Machine-learning estimates, not calculations

formula	symmetry	case	theory	result
monoclinic HfO2	P21/c	one N atom in place of a host O atom as a nearest neighbour of substitutional N on the O site	ML-HSE06	complex binding energy, N_O(+1) + N_O(+2) → N_O–N_O(+3) 3.45 eV
3C-silicon carbide	F4̄3m, cubic	vanadium in an interstitial position neighboring chromium in an interstitial position	estimated DFT-HSE06	pairing energy (isolated defects minus complex) for Fermi level at the valence band maximum -1.66 eV